Neural-network predictions for known or invented materials (not first-principles results):

Pt3Sn(111) on LiYF4(112) (scheelite structure) by ML-r2SCAN+rVV10 (remark: this method failed a lab check) => ideal work of separation 0.5 J/m²
Ag(001) on HfC(110) (rock salt structure) by ML-r2SCAN+rVV10 (remark: this method failed a lab check) => ideal work of separation 2.5 J/m²
film of Sr(111) on TiC(001) (rock salt structure) by ML-r2SCAN+rVV10 (remark: this method failed a lab check) => ideal work of separation 1.4 J/m²
Na(110) on SnO(001) (litharge structure) by ML-r2SCAN+rVV10 (remark: this method failed a lab check) => ideal work of separation 0.3 J/m²
film of NiAl(110) on WO3(010) (monoclinic tungsten trioxide structure) by ML-r2SCAN+rVV10 (remark: this method failed a lab check) => ideal work of separation 0.9 J/m²
Fe(110) on LaInO3(100) (orthorhombic perovskite structure) by ML-r2SCAN+rVV10 (remark: this method failed a lab check) => ideal work of separation 2.3 J/m²
film of Y(0001) on C(0001) (graphite structure) by ML-r2SCAN+rVV10 (remark: this method failed a lab check) => ideal work of separation 1.6 J/m²
film of NiAl(110) on PbF2(110) (fluorite structure) by ML-r2SCAN+rVV10 (remark: this method failed a lab check) => ideal work of separation 0.7 J/m²
film of Ga(010) on HfC(001) (rock salt structure) by ML-r2SCAN+rVV10 (remark: this method failed a lab check) => ideal work of separation 1.9 J/m²
film of Tl(0001) on LaOCl(001) (matlockite structure) by ML-r2SCAN+rVV10 (remark: this method failed a lab check) => ideal work of separation 0.3 J/m²
film of K(110) on Nb2O5(111) (B-type pentoxide structure) by ML-r2SCAN+rVV10 (remark: this method failed a lab check) => ideal work of separation 1.1 J/m²
film of Ni(001) on Li2CO3(001) (zabuyelite structure) by ML-r2SCAN+rVV10 (remark: this method failed a lab check) => ideal work of separation 0.5 J/m²